Estimates, from a fitted model

ML-estimated bandgap [eV]:
Zn0.1H6Cu0.9N2Cl2 | 3.1
K0.25Rb0.75Zn4P3 | 1.4
Y1.43SnSb2.57Te7 | 0.47
ordered Rb1.5K0.5MoO4 | 4.8
TiAlAgS4 | 1.1
HgBr0.99F0.01 | 2.7
Sb0.4Sc1.6CdSe4 | 1.4
K0.02Al2GeH1.98O6 | 6.3
AgBS2 | 3.4
Ti4Sm2Sr6O17 | 3.5
Ag2Yb2GeSe6 | 1.3
Al2Sr3O5Br2 (I4/mmm) | 5.3
LiSr2ClO6 (P21/c) | 5.0
ZnEu2As2 (Cmc21) | 0.8
LiDy0.8In0.2I4 | 3.0
Ga2HgS0.16Se3.84 | 2.0
YCsTe2 | 2.5
Hg2Cs3Cl7 | 3.7
Bi2Cs3F9 | 4.8
BaAl2SnSe6 | 2.3
Al0.95Ga0.05GeTe3 | 1.1
GaZnAsO | 1.6
Eu1.83Ta14.85Nb0.15O32 | 0.25
CuNiBa4N4 | 0.66
Cs2Cd0.51Zn5.49S7 | 3.5
CdK4HICl6 | 4.9
V0.97As0.03CuSe2O7 | 2.5
Ce3S2BrO11 | 3.5
SmRbGeTe4 | 1.1
Fe0.3Cu0.7O (C2/c) | 1.5
HgBa2S3 | 2.4
Sr0.4Ba0.6TaO2N (I4/mcm) | 2.1